These calculated values have been blurred a little, so none is exact

Calculations on Hf_i diffusion in wurtzite AlN (2+ charge state) with approximate r²SCAN yield a migration energy for two-dimensional diffusion in the (0 0 1) plane of 2.65 eV.